# ML estimates (not simulated directly)

According to ML-r2SCAN+rVV10 with HSE06 band edges, a KLuS₂(101̄4)/Ag₂SiO₃(001) heterostructure has a barrier height for holes going from the film to the substrate of 0.42 eV.

At the ML-r²SCAN level, Ta₃Au/ZnO(101̄0) shows an interfacial energy of 0.00 J/m2.

According to ML-PBEsol, the (100) surface of V3P [Pm-3n] has a surface formation energy of 2.87 J/m2.

At the ML-HSE06 level, V₂CdGeTe₂S₂ [Fmm2] shows a predicted band gap of 0.44 eV.